ML estimates for known or invented materials (not calculations):

[ML-r2SCAN+rVV10 with HSE06 band edges] P63/mmc Er(0001) on C2/c YNbO4(010) (remark: this method failed a lab check; 4f levels left out): electron Schottky barrier = 0.62 eV
[ML-r2SCAN+rVV10 with HSE06 band edges] Fd-3m ScNi2(111) on Pmc21 AlGaN2(100) [wurtzite (11-20)] (remark: this method failed a lab check): electron Schottky barrier = 1.84 eV
[ML-r2SCAN+rVV10 with HSE06 band edges] cubic scandium nitride (100) with a hexagonal magnesium(10-11) overlayer (remark: this method failed a lab check): electron Schottky barrier = -0.10 eV
[ML-r2SCAN+rVV10 with HSE06 band edges] hexagonal SrP(10-10) with a cubic lanthanum monosulfide (100) overlayer (remark: this method failed a lab check): electron Schottky barrier = 0.13 eV
[ML-r2SCAN+rVV10 with HSE06 band edges] Pm-3m NiAl(111) on P42/mmc PtS(101) (remark: this method failed a lab check): electron Schottky barrier = 0.70 eV
[ML-r2SCAN+rVV10 with HSE06 band edges] orthorhombic indium vanadate (011) with a hexagonal niobium digermanide (0001) overlayer (remark: this method failed a lab check): electron Schottky barrier = 1.16 eV
[ML-r2SCAN+rVV10 with HSE06 band edges] monoclinic hafnium oxide (10-1) with a tetragonal diiron boride (001) overlayer, coincidence cell 2 (remark: this method failed a lab check): electron Schottky barrier = 2.02 eV
[ML-r2SCAN+rVV10 with HSE06 band edges] orthorhombic barium hydride (011) with a tantalum nitride (11-20) (P-6m2) overlayer (remark: this method failed a lab check): electron Schottky barrier = 0.86 eV
[ML-r2SCAN+rVV10 with HSE06 band edges] Fm-3m TiC(100) on Pa-3 PtP2(110) (remark: this method failed a lab check): electron Schottky barrier = 0.79 eV
[ML-r2SCAN+rVV10 with HSE06 band edges] cubic magnesium silicide (110) with an orthorhombic scandium monosilicide (010) overlayer (remark: this method failed a lab check): electron Schottky barrier = 0.12 eV
[ML-r2SCAN+rVV10 with HSE06 band edges] trigonal Li2CeN2(0001) with a titanium disilicide (001) (Fddd) overlayer (remark: this method failed a lab check): electron Schottky barrier = 0.67 eV
[ML-r2SCAN+rVV10 with HSE06 band edges] cubic LuNiSb(100) with a hexagonal rhenium(10-10) overlayer (remark: this method failed a lab check): electron Schottky barrier = 0.30 eV
[ML-r2SCAN+rVV10 with HSE06 band edges] trigonal BaMg2Sb2(0001) with an orthorhombic zirconium disilicide (001) overlayer (remark: this method failed a lab check): electron Schottky barrier = 0.67 eV
[ML-r2SCAN+rVV10 with HSE06 band edges] silica(001) (P41212) with a cubic erbium antimonide (100) overlayer (remark: this method failed a lab check; 4f levels left out): electron Schottky barrier = 3.00 eV
[ML-r2SCAN+rVV10 with HSE06 band edges] tetragonal copper zinc germanium sulfide (110) with an orthorhombic Pd3B(001) overlayer (remark: this method failed a lab check): electron Schottky barrier = 0.78 eV
[ML-r2SCAN+rVV10 with HSE06 band edges] Cmcm V2B3(010) on P-62m CaAgP(10-10) (remark: this method failed a lab check): electron Schottky barrier = -0.09 eV